Estimated by a model fitted to DFT

* α-Al2O3, Te_O-Cl_i pair: surrogate HSE06 fixed-charge binding energy (q = +1) 1.03 eV
* wurtzite AlN, complex of a single Re atom replacing Al and Zr at a site normally held by Al at nearest-neighbour separation: ML-HSE06 binding energy (positive if they attract) (Fermi level at the valence band's top) -1.59 eV
* SiC, Sn_C-V_C pair carrying total charge -1, 4H: ML-HSE06 long-range migration barrier 4.91 eV
* silicon, Fe at an interstitial site immediately neighbouring an interstitial Cu atom: estimated HSE06 (remark: shallow levels aren't counted) E(+2/+1) − E_VBM 0.29 eV